Task: estimate the ML-r2SCAN+rVV10 with HSE06 band edges result for 1L-SnSe on a NiSi$_{2}$(111) electrode (remark: this method failed a lab check).
Answer: Schottky barrier Φ$_{n}$ 0.82 eV

Task: estimate the ML-r2SCAN result for the (0001) surface plane of Pd$_{2}$Bi$_{3}$Se [P$\bar{3}$m1, #164].
Answer: oxygen adsorption energy calculated with the r²SCAN functional 1.43 eV

Task: estimate the ML-r2SCAN result for Cs$_{2}$V$_{2}$GeP$_{2}$O$_{13}$ [I2$_{1}$2$_{1}$2$_{1}$, #24].
Answer: hole mass 9.3 m₀

Task: estimate the ML-r2SCAN+rVV10 result for Li$_{12}$Ge$_{4}$Se$_{3}$S$_{9}$ [P$\bar{1}$, #2].
Answer: hole mass 1.74 m₀

Q: What does ML-r2SCAN+rVV10 give for CoBe$_{3}$O$_{4}$ [P2$_{1}$, #4]?
A: The predicted electronic band gap is 1.91 eV.

Task: estimate the ML-r2SCAN+rVV10 result for 1L-PdSe$_{2}$ on a Fe(110) electrode.
Answer: unrelaxed W$_{sep}$ 3.82 J m-2

Q: What does ML-r2SCAN give for Ce6Zr9Zn12Fe4Ge2 [P21/c]?
A: The plasma energy is 1.42 eV.

Task: estimate the ML-r2SCAN with HSE06 band edges result for a cerium-on-tin antisite defect (CeSn) in CeSn$_{3}$O$_{8}$ [P$\bar{1}$, #2] (at the defect's most favorable μ limit) (remark: further charges may be stable).
Answer: defect formation energy with E$_{F}$ halfway between the VBM and CBM 0.76 eV

Task: estimate the ML-r2SCAN+rVV10 result for ordered Zr$_{0.5}$Ti$_{0.5}$S$_{2}$ [Cc, #9] (remark: without LO-TO splitting).
Answer: highest Γ-point phonon frequency 380 cm-1

Task: estimate the ML-r2SCAN result for B$_{6}$Ir$_{2}$PdRh$_{9}$ [Pmma, #51].
Answer: predicted electronic band gap 0.00 eV

Q: What does ML-r2SCAN, quasi-harmonic to first order give for PuNp$_{6}$S$_{9}$ [I4/mmm, #139]?
A: The direction-averaged linear expansion coefficient α$_{L}$(300 K) computed with the r2SCAN functional is 10.7 ppm/K.

Q: What does ML-r2SCAN+rVV10 give for melt-quenched amorphous Si-Ti-Ba-B-O-N (cation ratio Si:Ti:Ba:B = 42:33:16:9, N/(N+O) = 0.42) (remark: a learned potential made the glass)?
A: The formation energy per atom is -2.32 eV per atom.